ML estimates for materials that may not exist

According to ML-r2SCAN+rVV10 with HSE06 band edges, the point defect $\mathrm{O_{i}}$ in BeMoTeO$_6$ [P2$_1$2$_1$2, No. 18] (defect formation energy minimized over growth conditions) (remark: further charges may be stable) has a formation energy with Fermi level in mid gap of 2.46 eV. According to ML-r2SCAN+rVV10, a RuAl(110) coating on LaGaO$_3$(010) (remark: this method failed a lab check) has a work of separation of 2.41 J/m². At the ML-r2SCAN+rVV10 level, amorphous Nb$_{84}$H$_{16}$ (ρ = 2.301 g/cm³) (remark: a learned potential made the glass) shows a formation energy of 0.17 eV/atom. According to ML-HSE06, amorphous Ge$_{25}$Si$_{14}$Se$_{61}$ (remark: a learned potential made the glass) has an estimated gap without tail states of 2.36 eV. According to ML-r2SCAN, one germanium and one dysprosium atom with their lattice sites swapped in Dy2Cu2Ge3 [Cmcm] (charge: 0) has an energy to exchange two nearby atoms of 3.43 eV. At the ML-r2SCAN level, YIrPdSb$_2$ [P4/nmm, No. 129] shows a plasma frequency of 4.02 eV. According to ML-r2SCAN+rVV10, a Re(0001) coating on Si-terminated Ti$_3$SiC$_2$(0001) (remark: this method failed a lab check) has a work of separation of 4.58 J/m². At the ML-HSE06 level, Y7Zn7In7Sn3Ru2 [Pm-3m] shows an estimated band gap of 0.00 eV. According to ML-r2SCAN+rVV10, the (100) surface of C$_{14}$H$_9$BrN$_2$O$_2$ [P2$_1$, No. 4] has an ionization potential of 5.48 eV. At the ML-HSE06 level, the point defect $\mathrm{Co_{Zn}}$ in ZnTe [P6$_3$mc, No. 186] (remark: further charges may be stable) shows a transition level above valence band (0/-1) of 1.47 eV. At the ML-r2SCAN level, BaRuMg$_2$Ga [P4/mmm, No. 123] shows a formation energy of -0.20 eV/atom. According to ML-r2SCAN, AgIn$_4$F$_{12}$ [I4/mmm, No. 139] has an estimated band gap of 0.00 eV.